A fitted model's guesses for possibly hypothetical materials

* calcium scandate (Cmcm): ML-r²SCAN E_CB2 − E_CB1 0.28 eV
* SrPInGa2 (Imm2): ML-r²SCAN −ε′/ε″ (633 nm) 0.02
* In7Ca21Li3N22 (P-1): ML-r²SCAN hole effective mass along the c axis 2.57 m0
* Y4Fe6B2Mo3WS24 (P-1): ML-r²SCAN μ_0M 0.004 T
* V2CuBaNa2O8 (P-3): ML-r²SCAN+U slope of E_g versus pressure -13 meV/GPa
* TiO2-SrO-P2O5 glass (molar ratio 62.9:35.5:1.5): ML-r²SCAN with HSE06's shift (remark: a learned potential made the glass; this method failed a lab check) refractive index at 633 nm 2.057
* PaNa2F7 (C2/c): ML-r²SCAN refractive index (RI) 1.538
* Pb3Ni4Y2P (P1): ML-r²SCAN Poisson ratio (ν) 0.364
* Cu7Gd8O19 (P-1): ML-r²SCAN+U E(lowest non-FM order) − E(FM) -71 meV per magnetic atom
* P21/c Bi2O3(10-1) on Fm-3m MgO(100), fit 2: ML-r²SCAN+rVV10 interfacial dipole shift -0.04 eV
* RhCa2Ge (Amm2): ML-r²SCAN elastic constant C66 27.4 GPa
* PaMg2K3Te6 (C2/m): ML-r²SCAN+rVV10 shifted to the HSE06 gap photon energy hν at the 10 per micron onset of direct absorption 2.58 eV